compound	symmetry	method	Pugh ratio (K/G)
BaY5Mg6	Cmmm	ML-r2SCAN	1.7
CrNiP2S6	P21	ML-r2SCAN+rVV10	1.6
GeLa2PtSi	C2/m	ML-r2SCAN	2.1
matlockite-type neodymium oxychloride	-	ML-r2SCAN+rVV10	2.0
O6ScSr2W	C2/m	ML-r2SCAN+U	2.5
CaMg31O32	Pm-3m	ML-r2SCAN	1.24
MgNbPd	P-6m2	ML-r2SCAN+rVV10	2.9
B3O2Sc9	P-3m1	ML-r2SCAN	1.5